Values estimated by a neural network for known or invented materials (not calculations)

* HfGe2 on GaAs(001): ML-r²SCAN interface energy per unit area 0.2 J m⁻²
* Pd on Si(111), with segregated B: ML-r²SCAN interface energy per unit area -3.4 J m⁻²
* ErGa$_{3}$/Si(110) interface: ML-r²SCAN interface energy per unit area 0.7 J m⁻²
* ErGa$_{3}$/CdS(0001) interface: ML-r²SCAN interface energy per unit area -1.1 J m⁻²
* TaN/β-Ga$_{2}$O$_{3}$(100) interface: ML-r²SCAN interface energy per unit area -2.5 J m⁻²
* VPt$_{2}$/ZnO(000$\bar{1}$) interface: ML-r²SCAN interface energy per unit area 0.8 J m⁻²
* VPt$_{3}$/GaP(110) interface: ML-r²SCAN interface energy per unit area 0.5 J m⁻²
* HfMo$_{2}$/c-BN(110) interface: ML-r²SCAN interface energy per unit area 3.2 J m⁻²